Machine-learning estimates, not calculations

Within ML-r2SCAN+rVV10, cubic Nb3Al2C(110) deposited on cubic Bi2Ru2O7(110) is found to have a work of interfacial separation of 3.75 J/m^2.
Within ML-r2SCAN+rVV10, cubic PmPo(100) deposited on cubic InSb(110) (remark: this method failed a lab check: work of separation) is found to have a work of interfacial separation of 0.91 J/m^2.
cubic VTc(111) deposited on orthorhombic Cu2SnTe3(121) was studied in ML-r2SCAN+rVV10, where its work of interfacial separation equals 3.4 J/m^2.
Within ML-r2SCAN+rVV10, cubic VRh3(100) deposited on tetragonal Li2CN2(101) (remark: this method failed a lab check: work of separation) is found to have a work of interfacial separation of 0.78 J/m^2.